Machine-learning estimates, not calculations

1. α-Al2O3, nearest-neighbour pair of Si substituting for Al and Si on the Al sublattice: ML-HSE06 binding energy (Fermi level at the valence band's top) -0.4 eV
2. monoclinic ZrO2, Mg at a Zr site beside an In_Zr substitution: ML-estimated HSE06 binding energy of the pair in charge state -3 -0.26 eV
3. baddeleyite-type HfO2, nearest-neighbour configuration of a single Ta atom replacing Hf and the Mn-on-Hf substitution: surrogate HSE06 defect-pair binding energy for Mn_Hf(-2) + Ta_Hf(0) → Mn_Hf–Ta_Hf(-2) 0.4 eV